Approximate values: calculated results with some random noise added.

Method: approximate HSE06+SOC; property: conduction band offset of In0.875Ga0.125As with respect to In0.625Al0.375As0.8125Sb0.1875; structure: In0.625Al0.375As0.8125Sb0.1875/In0.875Ga0.125As on In0.875Ga0.125As(001); value: -0.41 eV.
Here the conduction band offset of AlP0.25Sb0.75 with respect to CdS0.75Te0.25 for CdS1−xTex (x = 0.25)/AlP1−xSbx (x = 0.75) on a (110) MgS0.625Te0.375 substrate (remark: this method failed a lab check: barrier for electrons) is given by approximate HSE06+SOC as 0.99 eV.
For InAs0.375P0.625/In0.75Al0.25As on In0.75Al0.25As(001), the conduction band offset of In0.75Al0.25As with respect to InAs0.375P0.625 at the approximate HSE06+SOC level of theory is 0.18 eV.
Turning to HgxZn1−xTe (x = 0.3125)/Zn0.5625Mg0.4375Se0.125Te0.875 on a (001) GaSb substrate, the approximate HSE06+SOC conduction band offset of Zn0.5625Mg0.4375Se0.125Te0.875 with respect to Hg0.3125Zn0.6875Te amounts to 0.8 eV.
Entry for AlSb/InAs1−xSbx (x = 0.1875) on a (001) InAs0.8125Sb0.1875 substrate: approximate HSE06+SOC conduction band offset of InAs0.8125Sb0.1875 with respect to AlSb = -1.51 eV.
The predicted conduction band offset of Hg0.25Mg0.75S with respect to ZnS0.3125Se0.6875 for ZnS0.3125Se0.6875/Hg0.25Mg0.75S on ZnSe(001), using approximate HSE06+SOC, is about -0.35 eV.
The conduction band offset of β-Al1.5In0.5O3 with respect to β-Al0.5In0.5GaO3 obtained with approximate dielectric-dependent hybrid+SOC for β-AlxIn1−xGaO3 (x = 0.5)/β-(AlxIn1−x)2O3 (x = 0.75) on a (−201) β-Al0.5In0.5GaO3 substrate is 0.90 eV.
For the conduction band offset of Al0.3125Ga0.6875As with respect to In0.25Al0.125Ga0.625As for In0.25Al0.125Ga0.625As/Al0.3125Ga0.6875As on GaAs(001), the approximate HSE06+SOC value is 0.22 eV.
Here the conduction band offset of MgTe with respect to CdTe for CdTe/MgTe on a (110) CdTe substrate is given by approximate HSE06+SOC as about 0.95 eV.
As for SrHf0.25Ti0.75O3/K0.5Ag0.5NbO3 on K0.5Ag0.5NbO3(001) (remark: this method failed a lab check: barrier for electrons), the conduction band offset of K0.5Ag0.5NbO3 with respect to SrHf0.25Ti0.75O3 with approximate dielectric-dependent hybrid+SOC comes out at -0.5 eV.
With approximate HSE06+SOC, the conduction band offset of GaAs0.625P0.3125Sb0.0625 with respect to AlAs0.4375P0.5625 for AlAs1−xPx (x = 0.5625)/GaAs0.625P0.3125Sb0.0625 on a (001) GaAs substrate is about 0.4 eV.
Question: For Al0.3125Ga0.6875As0.625Sb0.375/GaAs1−xSbx (x = 0.5) on a (001) GaP0.3125Sb0.6875 substrate, what is the conduction band offset of GaAs0.5Sb0.5 with respect to Al0.3125Ga0.6875As0.625Sb0.375 in approximate HSE06+SOC? Answer: -0.43 eV.
With the approximate HSE06+SOC functional, the conduction band offset of In0.375Al0.5625Ga0.0625As0.9375P0.0625 with respect to InAs0.4375P0.5625 for InAs1−xPx (x = 0.5625)/In0.375Al0.5625Ga0.0625As0.9375P0.0625 on a (001) InP substrate works out to about 0.48 eV.
At the approximate dielectric-dependent hybrid+SOC level, the conduction band offset of PbHfO3 with respect to LaScO3 for LaScO3/PbHfO3 on a (001) BiLuO3 substrate (remark: this method failed a lab check: barrier for electrons) is -2.20 eV.
Modelling Al0.625Ga0.375As/In0.625Ga0.375P on GaAs(001) with approximate HSE06+SOC, one finds that the conduction band offset of In0.625Ga0.375P with respect to Al0.625Ga0.375As is about -0.3 eV.
Note that the approximate HSE06+SOC conduction band offset of In0.1875Al0.6875Ga0.125As with respect to In0.8125Al0.1875P for InxAl1−xP (x = 0.8125)/In0.1875Al0.6875Ga0.125As on a (001) InP substrate is about -0.19 eV.
For InxGa1−xAs (x = 0.4375)/InxAl1−xAs (x = 0.6875) on a (110) InP substrate, the conduction band offset of In0.6875Al0.3125As with respect to In0.4375Ga0.5625As expected from approximate HSE06+SOC is 0.39 eV.
Checked the approximate HSE06+SOC conduction band offset of In0.6875Ga0.3125P with respect to In0.125Al0.875P for In0.125Al0.875P/In0.6875Ga0.3125P on GaAs0.9375Sb0.0625(001) and got about 0.20 eV.
